Surrogate-model predictions

rock salt TaC, diffusion of the Pt_C-V_C complex by ML-r²SCAN -> migration barrier 3.95 eV
alpha-Al₂O₃, O vacancy next to Fe on the Al site (V_O–Fe_Al) by estimated HSE -> binding energy of the complex (Fe_Al[0] + V_O[+] → (Fe_Al–V_O)[+], energy cost of separating the pair) 1.35 eV